Estimates from a network trained on simulations for possibly hypothetical materials (not simulated directly).

ML-r2SCAN meta-GGA predicts that Ba4CaI4O4Sr [No. 2] has a hole mass of 4.4 m_e. ML-r²SCAN+rVV10 gives CsCuS3Si [No. 20] a hole mass of 3.12 m_e. ML-r²SCAN+U gives As2MnO7Zn [No. 14] a hole mass of 19.5 m_e. ML-r2SCAN meta-GGA gives CuIn4Nb5O20 [No. 2] a hole mass of 5.0 m_e. ML-r²SCAN+rVV10 gives C6H12CuN2O4 [No. 14] a hole mass of 16.3 m_e. ML-r²SCAN+rVV10 predicts that AuCs17Ge13O3 [No. 11] has a hole mass of 3.8 m_e. ML-r2SCAN meta-GGA gives Al2O13S2Ti2Y4 [No. 1] a hole mass of 5.0 m_e. ML-r²SCAN+U gives CoInMoO6 [No. 15] a hole mass of 3.8 m_e. ML-r2SCAN meta-GGA gives LiO2Y [No. 14] a hole mass of 2.08 m_e. ML-r²SCAN+rVV10 gives Hg2K4Se3 [No. 13] a hole mass of 2.34 m_e. ML-r²SCAN+rVV10 predicts that AcAlBaS4 [No. 11] has a hole mass of 0.75 m_e. ML-r2SCAN meta-GGA gives As12MgSb2Sn5Sr14 [No. 146] a hole mass of 2.01 m_e. ML-r²SCAN+rVV10 predicts that C24H40N2Si2 [No. 2] has a hole mass of 7.2 m_e. ML-r²SCAN+rVV10 gives AgSiTe2 [No. 7] a hole mass of 0.75 m_e. ML-r²SCAN+rVV10, averaged at 300 K gives CdMg5O6 [No. 12] a mean hole mass of 1.41 mₑ. ML-r²SCAN+U predicts that SrTi3O4 [P-1] has a hole mass of 2.55 m_e.